Rough figures, taken from calculations and perturbed at random

approximate HSE06 predicts that the Sn_Ge-V_Ge pair in zinc-blende SiGe [F-43m] (an ordered alloy) (remark: Sn_Ge–v_Ge(0) can rearrange into a lower defect; Sn_Ge(0) can rearrange into a lower defect; v_Ge(0) can rearrange into a lower defect) has a binding energy when E_F lies at the valence band's top of 0.49 eV.

approximate HSE06 gives a nearest-neighbor pair of Ge substituting for Ga and C on the Ga site in hexagonal GaN a pair binding energy for a Fermi level at the valence band's top of -0.45 eV.

approximate HSE06 predicts that Mg on Si's site next to Zr on Si's site in α-quartz SiO2 (remark: Mg_Si–Zr_Si(0) has rearranged away from the named sites; the host may rearrange around Mg_Si–Zr_Si(0)) has a (0/-2) level measured from the valence band maximum of 3.57 eV.

approximate HSE06 gives N at an O site paired with a missing O atom in rutile GeO2 (remark: N_O–v_O(+4) may not be converged) a transition level above valence band (+4/+2) of 0.47 eV.

approximate r2SCAN gives P atom at an interstitial site, q = -1 in Si2N2O [Cmc21] (orthorhombic) a migration enthalpy (along [0 0 1]) of 1.37 eV.

approximate HSE06 gives the S-on-As substitution as a nearest neighbour of the Cu-on-Ga substitution in zinc-blende GaAs [F-43m] an equilibrium binding energy at the conduction band's bottom of 1 eV.

approximate r2SCAN predicts that the Ar interstitial with charge 0 in ZrSiO4 [I41/amd] (zircon-type) (remark: In r2SCAN a form with the displaced host atom further from the guest, or the host further rearranged, lies up to 0.2 eV below the lowest compact form) has a long-range migration barrier (along [0 0 1]) of 0.21 eV.

approximate HSE06 predicts that a C atom occupying an O site in monoclinic HfO2 has a transition level above valence band (+4/+3) of 2.98 eV.

approximate HSE06 predicts that Ge_int in charge state +2 in MoS2 [P63/mmc] (bulk 2H) (remark: r2SCAN's barrier changed by -0.16 eV from the smaller supercell to the larger, so it may not be converged in the cell's size) has a migration barrier (within the (0 0 1) plane) of 1.44 eV.

approximate HSE06 gives substitutional N on the Se site directly beside the V_W defect in bulk 2H-WSe2 (remark: N_Se–v_W(0) is lower with its parts further apart) a fixed-charge binding energy (q = 0) of 0.19 eV.

approximate HSE06 predicts that a single F interstitial as a nearest neighbour of one Al atom in place of a host Zr atom in monoclinic ZrO2 [P21/c] (remark: Al_Zr–F_i(0) can rearrange into a lower defect; Al_Zr–F_i can rearrange into a lower defect; the host may rearrange around F_i(0); F_i can rearrange into a lower defect) has a neutral binding energy of 1.67 eV.

approximate r2SCAN gives Ag_i in charge state +1 in ZnTe (zinc-blende) a migration barrier (in all three dimensions) of 0.21 eV.